Approximate values from a learned model

Crystal	Space group	Theory	Estimated absorption threshold measured from the band-gap energy [eV]
orthorhombic In4KS7	No. 38	ML-r²SCAN shifted to the HSE06 gap	0.265